Surrogate-model predictions

{"compound": "polar orthorhombic HfO2", "space_group": "Pca21, orthorhombic", "system": "Y_Hf-As_O pair", "method": "estimated HSE", "remark": "shallow levels aren't counted", "charge-state transition level (4+/2+) under the CBM [eV]": 4.22}